Approximate values from a learned model for known or invented materials.

Task: estimate the ML-r²SCAN result for MnPd₄Pt intermetallic (Cmmm, no. 65).
Answer: ΔE_f -0.29 eV atom⁻¹

Q: What does ML-r²SCAN+rVV10 give for Sn(100) on LaGaO3(120) (orthorhombic perovskite structure) (remark: this method failed a lab check)?
A: The interfacial cleavage energy is 0.71 J m-2.

Task: estimate the ML-r²SCAN result for Ba₅Sr₃Mg₃SiTe₁₄ (Pnma, no. 62).
Answer: effective mass of electrons 1.11 m₀

Q: What does ML-r²SCAN give for Zr₁₄Al₂P₂C₇ (Fm3̄m, no. 225)?
A: The ΔE_f is -0.90 eV atom⁻¹.

Task: estimate the ML-r²SCAN+rVV10 result for C₇H₁₂BrPF₃S (P1̄, no. 2).
Answer: ΔE_f -0.45 eV atom⁻¹

Task: estimate the ML-r²SCAN+rVV10 result for Ag₄MnTe₄ (silver manganese telluride) (I4̄2m, no. 121).
Answer: Drude plasma frequency 2.54 eV

Task: estimate the ML-r²SCAN result for Si₀.₇₇Zr₀.₁₃Al₀.₁O₁.₉₅ glass (remark: a learned potential made the glass).
Answer: static dielectric constant 5.06

Q: What does ML-r²SCAN give for the (221) surface of LiCu3 (Pm-3m)?
A: The vacuum work function is 3.79 eV.

Task: estimate the ML-r²SCAN result for GeO₂/B₂O₃/Na₂O-doped SiO₂ glass (7.7 mol% GeO₂, 6.6 mol% B₂O₃ and 3.9 mol% Na₂O) (remark: a learned potential made the glass).
Answer: static dielectric constant 4.24

Task: estimate the ML-r²SCAN+rVV10 with HSE06 band edges result for a film of cubic ZnSe(110) on rhombohedral SmSI(0001) (remark: 4f levels left out).
Answer: VBO (film − the substrate) 0.52 eV

Task: estimate the ML-r²SCAN result for the (101̄1) surface plane of Ba₆GaSb₅ (barium gallium antimonide) (P6₃/mcm, no. 193) (from the bulk band edges).
Answer: valence band maximum below the vacuum level 3.15 eV

Q: What does ML-r²SCAN give for SrAlSi₄O₃N₅ (Cmc2₁, no. 36) (remark: without LO-TO splitting)?
A: The ω_max(Γ) is 1155 cm^-1.

Task: estimate the ML-DD-RSH-CAM result for Sn_Sb in KSb (potassium antimonide) (P2₁/c, no. 14) (remark: further charges may be stable).
Answer: (+/0) donor level above the valence band 0.28 eV

Q: What does ML-r²SCAN+rVV10 give for Ta(110) on BaF2(111) (fluorite structure) (remark: this method failed a lab check)?
A: The interfacial cleavage energy is 0.71 J m-2.

Task: estimate the ML model of a dielectric-dependent hybrid+SOC result for the CaₓPb₁₋ₓHfO₃ (x = 0.5)/SrZrₓHf₁₋ₓO₃ (x = 0.75) interface, (001) orientation, at the in-plane lattice constant of La₀.₅Y₀.₅ScO₃ (remark: this method failed a lab check).
Answer: CBO (second layer − the first layer) 0.11 eV

Q: What does ML-r²SCAN+U give for majindeite (Mg₂Mo₃O₈)?
A: The orientation-averaged linear expansion coefficient α(300 K) is 5.4 10⁻⁶/K.